Surrogate-model predictions

Pm-3m SrHg(100) on C2/m NbAs2(20-1)
functional: surrogate r2SCAN+rVV10
work of interfacial separation: 2.24 J m⁻²

film of Pb(111) on FeRh(110)
functional: surrogate r2SCAN+rVV10
work of interfacial separation: 2.15 J m⁻²

Cmcm ZrSi(111) on Cmcm Zr3AlN(021)
functional: surrogate r2SCAN+rVV10
work of interfacial separation: 3.14 J m⁻²

film of MnTe(10-12) on TeO2(110)
functional: surrogate r2SCAN+rVV10
work of interfacial separation: 0.77 J m⁻²